1. amorphous (ZrO₂)₀.₆₄(SiO₂)₀.₂₄(TiO₂)₀.₁₂: ML-r²SCAN+rVV10 (remark: a learned potential made the glass) modulus of elasticity in tension 115 GPa
2. amorphous (Ta₂O₅)₀.₆(Y₂O₃)₀.₄: ML-r²SCAN+rVV10 (remark: a learned potential made the glass) modulus of elasticity in tension 102 GPa